Values estimated by a neural network for known or invented materials (not simulated directly)

[ML-r²SCAN] amorphous SiO2/HfO2 stack with an oxide layer whose cations are 75% boron and 25% yttrium (remark: a learned potential made the glass; this method failed a lab check; the HfO2 is largely crystalline): threshold shift = -0.229 V
[ML-r²SCAN] amorphous SiO2/HfO2 with an oxide layer of 75% Sn and 25% Gd (remark: a learned potential made the glass; this method failed a lab check; the HfO2 is largely crystalline): threshold shift = -0.120 V
[ML-r²SCAN] amorphous SiO2/HfO2 stack with an oxide layer whose cations are 75% tantalum and 25% carbon (remark: a learned potential made the glass; this method failed a lab check; the HfO2 is largely crystalline): threshold shift = -0.316 V
[ML-r²SCAN] a-SiO2/a-HfO2 interface with La–V oxide interlayer (cation ratio 50:50, total cation dose 3.6×10¹⁴ cm⁻²) (remark: a learned potential made the glass; this method failed a lab check; the HfO2 is largely crystalline): threshold shift = -0.386 V
[ML-r²SCAN] amorphous SiO2/HfO2 stack with an oxide layer whose cations are 75% lutetium and 25% beryllium (remark: a learned potential made the glass; this method failed a lab check; the HfO2 is largely crystalline): threshold shift = -0.202 V
[ML-r²SCAN] amorphous SiO2/HfO2 with an oxide layer of 75% Nd and 25% Te (remark: a learned potential made the glass; this method failed a lab check; the HfO2 is largely crystalline): threshold shift = -0.552 V
[ML-r²SCAN] amorphous SiO2/HfO2 stack with an oxide layer whose cations are 50% scandium and 50% niobium (remark: a learned potential made the glass; this method failed a lab check; the HfO2 is largely crystalline): threshold shift = -0.106 V
[ML-r²SCAN] amorphous SiO2/HfO2 stack with a layer of niobium oxide at a cation areal density of 10.9×10¹⁴ cm⁻² (remark: a learned potential made the glass; this method failed a lab check; the HfO2 is largely crystalline): threshold shift = -0.238 V
[ML-r²SCAN] amorphous SiO2/HfO2 with an oxide layer of Ge, at 10.9×10¹⁴ cations/cm² (remark: a learned potential made the glass; this method failed a lab check; the HfO2 is largely crystalline): threshold shift = -0.060 V
[ML-r²SCAN] amorphous SiO2/HfO2 with an oxide layer of 50% Al and 50% Zr (remark: a learned potential made the glass; this method failed a lab check; the HfO2 is largely crystalline): threshold shift = 0.038 V
[ML-r²SCAN] amorphous SiO2/HfO2 stack with an oxide layer whose cations are 75% zirconium and 25% neodymium (remark: a learned potential made the glass; this method failed a lab check; the HfO2 is largely crystalline): threshold shift = -0.225 V
[ML-r²SCAN] amorphous SiO2/HfO2 with an oxide layer of 75% Mg and 25% Mo (remark: a learned potential made the glass; this method failed a lab check; the HfO2 is largely crystalline): threshold shift = -0.279 V